A fitted model's guesses for possibly hypothetical materials.

With ML-r2SCAN+rVV10, we obtain for SrNbO3(210) surface in Pm-3m a surface energy of 1.64 J/m².
With ML-r2SCAN+rVV10, we obtain for Ca2In2SeS4(11-22) surface in P-3m1 a surface energy of 0.58 J/m².
With ML-r2SCAN, we obtain for Ta6Se(10-1) surface in C2/c a surface energy of 1.99 J/m².
With ML-r2SCAN, we obtain for Ti4Mn5Mo2Pt2(001) surface in P4/mmm a surface energy of 2.00 J/m².
With ML-r2SCAN, we obtain for KCuPu2S4(130) surface in Cmcm a surface energy of 0.52 J/m².
Calculations on Ca2Ti4CuSbCl2O11(111) surface in Pmm2 with ML-r2SCAN+rVV10 yield a surface energy of 0.84 J/m².
Calculations on Mg2Tc2S5(10-14) surface in R-3 with ML-r2SCAN yield a surface energy of 0.52 J/m².
Calculations on ReRhPd2(11-24) surface in P-6m2 with ML-r2SCAN yield a surface energy of 2.15 J/m².
With ML-r2SCAN, we obtain for C4H5N3O4S(001) surface in P21/c a surface energy of 0.14 J/m².
With ML-r2SCAN, we obtain for La3Cu4Ge4(101) surface in Immm a surface energy of 1.15 J/m².
With ML-r2SCAN, we obtain for the (01-12) surface of Y2AgS in R-3m a surface energy of 0.85 J/m².
With ML-r2SCAN+rVV10, we obtain for the (01-12) surface of Rb3Y3PuSe8 in R-3m a surface energy of 0.47 J/m².